Surrogate-model predictions

Q: What does estimated DFT (r2SCAN) give for interstitial palladium (Pdᵢ) diffusion in rutile stannic oxide (q = +1)?
A: The migration barrier is 0.29 eV.

Task: estimate the estimated hybrid DFT (HSE06) result for a nearest-neighbor Hf_In–P_O pair in bixbyite indium(III) oxide (remark: shallow levels aren't counted).
Answer: (2+/0) level relative to the valence band maximum 1.76 eV

Q: What does ML-estimated hybrid DFT (HSE06) give for In on Ga's site next to Sr on Ga's site in zinc-blende GaAs (space group F-43m)?
A: The binding energy E_b (In_Ga[0] + Sr_Ga[-] ⇌ (In_Ga-Sr_Ga)[-], positive means attraction) is -0.03 eV.

Task: estimate the ML-estimated hybrid DFT (HSE06) result for Be on Si's site next to Sn on C's site in 3C-SiC (space group F-43m) (remark: shallow levels aren't counted).
Answer: (+/0) level relative to the valence band maximum 0.6 eV